According to ML-r²SCAN, TaBa$_{2}$N$_{3}$ [Cmc2$_{1}$, #36] has an electronic permittivity of 5.39.

According to ML-r²SCAN, HfTi3O8 [P-1] has an electronic permittivity by r2SCAN of 6.15.

At the ML-HSE06 level, Ni(ClO$_{4}$)$_{2}$ (nickel(II) perchlorate) [P2$_{1}$/c, #14] shows an electronic permittivity of 2.52.

At the ML-HSE06 level, CdNa$_{4}$P$_{2}$ [R$\bar{3}$m, #166] shows an electronic permittivity of 5.20.